Properties predicted by machine learning for real and hypothetical materials.

[ML-HSE06+SOC] Si0.6875Ge0.21875Sn0.09375/Si1−xSnx (x = 0.0625), pseudomorphic on ZnSe0.9375Te0.0625(110) (remark: this method failed a lab check): hole barrier from the first layer into the second = 0.1 eV
[ML-r²SCAN+rVV10] Sn3MoO6 (C2/c): electron effective mass = 2.1 electron masses